Neural-network predictions

Crystal  Method  Remark  n-type barrier height [eV]
TiPdGe–Ga₂AsSb(110) interface  ML-r²SCAN with HSE06 band edges  this method failed a lab check  0.05
YB₂–O-terminated diamond(110) interface  ML-r²SCAN with HSE06 band edges  this method failed a lab check  2.87
PdGe–GaP(001) interface  ML-r²SCAN with HSE06 band edges  this method failed a lab check  1.33
LaGe–CdSe(0001) interface  ML-r²SCAN with HSE06 band edges  this method failed a lab check  -0.61
PdGe on 6H-SiC(000-1)  ML-r²SCAN with HSE06 band edges  this method failed a lab check  1.16
ScNiSi on 4H-SiC(0001)  ML-r²SCAN with HSE06 band edges  this method failed a lab check  1.29
HfNi₂Si₂–AlGaAs₂(110) interface  ML-r²SCAN with HSE06 band edges  this method failed a lab check  0.87
TaPt₃–AlP(001) interface  ML-r²SCAN with HSE06 band edges  this method failed a lab check  0.78
Re₃B–Ge(001) interface  ML-r²SCAN with HSE06 band edges  this method failed a lab check  0.58
PtGe₂–O-terminated diamond(001) interface  ML-r²SCAN with HSE06 band edges  this method failed a lab check  3.22
NiSb on ZnO(10-10)  ML-r²SCAN with HSE06 band edges  this method failed a lab check  0.13
Sc₃In–6H-SiC(000-1) interface  ML-r²SCAN with HSE06 band edges  this method failed a lab check  0.69
CrB on AlAs(001)  ML-r²SCAN with HSE06 band edges  this method failed a lab check  0.89
ZrB12 on β-Ga2O3(010)  ML-r²SCAN with HSE06 band edges  this method failed a lab check  0.21
ZrCr2 on AlN(000-1)  ML-r²SCAN with HSE06 band edges  this method failed a lab check  1.73
RhIn–β-Ga₂O₃(100) interface  ML-r²SCAN with HSE06 band edges  this method failed a lab check  0.46
TiZn₂–Si(111) interface  ML-r²SCAN with HSE06 band edges  this method failed a lab check  0.35
NbAu₂–ZnO(0001) interface  ML-r²SCAN with HSE06 band edges  this method failed a lab check  -0.77
Sc–c-BN(001) interface  ML-r²SCAN with HSE06 band edges  this method failed a lab check  3.22
VSn2 on AlSb(001)  ML-r²SCAN with HSE06 band edges  this method failed a lab check  1.08
Nb₃Te–c-BN(110) interface  ML-r²SCAN with HSE06 band edges  this method failed a lab check  3.07
NiGa on 3C-SiC(001)  ML-r²SCAN with HSE06 band edges  this method failed a lab check  0.72
Pd3B on CdTe(110)  ML-r²SCAN with HSE06 band edges  this method failed a lab check  0.25
MgRh–AlGaN₂(10-10) interface  ML-r²SCAN with HSE06 band edges  this method failed a lab check  2.26
GdSi₂–SiGe(110) interface  ML-r²SCAN with HSE06 band edges  this method failed a lab check; 4f levels left out  0.87
PdCu₃–3C-SiC(001) interface  ML-r²SCAN with HSE06 band edges  this method failed a lab check  0.67
HfNi₂Si₂–CdSe(000-1) interface  ML-r²SCAN with HSE06 band edges  this method failed a lab check  0.19
Nb₄N₅–α-Ga₂O₃(0001) interface  ML-r²SCAN with HSE06 band edges  this method failed a lab check  0.66
Er–6H-SiC(000-1) interface  ML-r²SCAN with HSE06 band edges  this method failed a lab check; 4f levels left out  1.95
ScGe–diamond(001) interface  ML-r²SCAN with HSE06 band edges  this method failed a lab check  4.04
PdSn–GaN(10-10) interface  ML-r²SCAN with HSE06 band edges  this method failed a lab check  1.27
AgZn–ZnTe(110) interface  ML-r²SCAN with HSE06 band edges  this method failed a lab check  1.19